As₃O₂F₅: ML-estimated atomic volume Ω = 15.4 Å^3
Meanwhile, the ML-estimated C11 of Co0.6Rh0.4 (Fm-3m) is 252 GPa.